# Output of a DFT surrogate for materials that may not exist

ML-r2SCAN + SOC predicts that Cs2PbTe3O12 [R-3m] has a linear spin-splitting coefficient of the conduction band of 0.0000 eV Å.